Machine-learning estimates for real and hypothetical materials:

[ML-r2SCAN] TiB/AlSb(110) stack: areal energy density of the interface = 1.41 J/m2
[ML-r2SCAN] Gd/GaN(10-10) stack: areal energy density of the interface = -2.48 J/m2